Cs<sub>3</sub>BO<sub>3</sub> (space group R-3c), O vacancy | ML-HSE06 (remark: further charges may be stable) | (+1/0) CTL above the VBM: 2.67 eV